Predictions of a model fitted to DFT for real and hypothetical materials (not simulated directly).

We ran ML-r2SCAN+U on Bi2Al2O7 in C2/m and found that its elastic stiffness constant C11 is 203 GPa.
We ran ML-r2SCAN+rVV10 on C13H9FHf2O2 in P21 and found that its splitting of the top two valence bands is 0.00 eV.